Learned estimates of DFT results for known or invented materials.

Ga6Fe9SnRu (I4/m)
functional: ML-r2SCAN
bulk modulus: 136 GPa

Gd4Ni3Bi8 (P-4m2)
functional: ML-r2SCAN
bulk modulus: 67 GPa